Machine-learning estimates, not calculations

* cubic LuRh2(111)/cubic K(110) interface: ML-r2SCAN+rVV10 work of separation 1.31 J/m²
* cubic Cu(100)/monoclinic Y2Si2O7(010) interface: ML-r2SCAN+rVV10 (remark: this method failed a lab check: work of separation) work of separation 1 J/m²
* cubic ScAl3(100)/cubic VIr3(110) interface: ML-r2SCAN+rVV10 work of separation 5.32 J/m²
* rhombohedral Bi(0001)/monoclinic ZrTe3(10-1) interface: ML-r2SCAN+rVV10 work of separation 0.4 J/m²
* cubic BaMoO3(111)/trigonal Ti6O(0001) interface: ML-r2SCAN+rVV10 work of separation 2.98 J/m²
* cubic SrHg(110)/orthorhombic GeSe(001) interface: ML-r2SCAN+rVV10 (remark: this method failed a lab check: work of separation) work of separation 1.2 J/m²
* hexagonal Hf(0001)/rhombohedral RbSmO2(10-14) interface: ML-r2SCAN+rVV10 (remark: this method failed a lab check: work of separation) work of separation 1.57 J/m²
* Sr(001) on a baddeleyite-structured HfO2(001) substrate: ML-r2SCAN+rVV10 (remark: this method failed a lab check: a work of adhesion's change between two substrates) work of separation 1.44 J/m²
* Im-3m Mo(110) on C2/c VS4(11-1): ML-r2SCAN+rVV10 (remark: this method failed a lab check: work of separation) work of separation 3.13 J/m²
* Fm-3m Co2MnSn(100) on Pm-3m ThTe(110): ML-r2SCAN+rVV10 work of separation 3.07 J/m²
* tetragonal MoO2(100)/rhombohedral La4Ti3O12(0001) interface: ML-r2SCAN+rVV10 (remark: this method failed a lab check: work of separation) work of separation 0.97 J/m²
* cubic Nb3Sn(100)/rhombohedral Bi3Se4(0001) interface: ML-r2SCAN+rVV10 work of separation 2.66 J/m²
* cubic TmIn3(110)/tetragonal In(101) interface: ML-r2SCAN+rVV10 work of separation 1.44 J/m²
* hexagonal Hf5Ge3(10-10)/tetragonal SnO2(110) interface: ML-r2SCAN+rVV10 (remark: this method failed a lab check: work of separation) work of separation 3.26 J/m²
* P4/mmm FePd(101) on P63/mmc SrAgP(10-12): ML-r2SCAN+rVV10 (remark: this method failed a lab check: work of separation) work of separation 2.05 J/m²
* cubic Yb(111)/orthorhombic NiGe(101) interface: ML-r2SCAN+rVV10 work of separation 2.65 J/m²
* tetragonal Pt2Si(101)/monoclinic ScNbO4(010) interface: ML-r2SCAN+rVV10 (remark: this method failed a lab check: work of separation) work of separation 0.73 J/m²
* Pnma CaTiO3(001) on P21/c LaTaO4(001): ML-r2SCAN+rVV10 work of separation 1.33 J/m²
* orthorhombic VB(111)/rhombohedral GeTe(11-20) interface: ML-r2SCAN+rVV10 (remark: this method failed a lab check: work of separation) work of separation 1.92 J/m²
* orthorhombic Ru5Si3(110)/tetragonal LaOF(100) interface: ML-r2SCAN+rVV10 (remark: this method failed a lab check: work of separation) work of separation 1.51 J/m²
* hexagonal PdTe(0001)/W(110) [Im-3m] interface: ML-r2SCAN+rVV10 work of separation 3.44 J/m²
* hexagonal Mg(0001)/cubic Ir2P(110) interface: ML-r2SCAN+rVV10 work of separation 3.11 J/m²
* Cmcm CaAg(111) on Ibam V6Si5(010): ML-r2SCAN+rVV10 work of separation 2.11 J/m²
* cubic PrB6(111)/cubic Na2Te(111) interface: ML-r2SCAN+rVV10 (remark: this method failed a lab check: work of separation) work of separation 0.4 J/m²
* cubic Rh(110)/cubic ScSe(100) interface: ML-r2SCAN+rVV10 work of separation 3.18 J/m²
* Im-3m Nb(110) on P6/mmm ThNi2(0001): ML-r2SCAN+rVV10 work of separation 4.51 J/m²
* Y(0001) on a Nb2O5(111) substrate: ML-r2SCAN+rVV10 (remark: this method failed a lab check: a work of adhesion's change between two substrates) work of separation 3.78 J/m²
* tetragonal Sn(110)/cubic RhSi(111) interface: ML-r2SCAN+rVV10 work of separation 2.42 J/m²
* cubic Pd(100)/hexagonal MgTe(10-10) interface: ML-r2SCAN+rVV10 (remark: this method failed a lab check: work of separation) work of separation 1.74 J/m²
* rhombohedral Sb(0001)/cubic YbIn(110) interface: ML-r2SCAN+rVV10 work of separation 0.97 J/m²
* P63/mmc Ti2InN(0001) on P63/mmc ScTe(10-10): ML-r2SCAN+rVV10 work of separation 1.52 J/m²
* Pb(001) on a MgF2(101) substrate: ML-r2SCAN+rVV10 (remark: this method failed a lab check: a work of adhesion's change between two substrates) work of separation 0.29 J/m²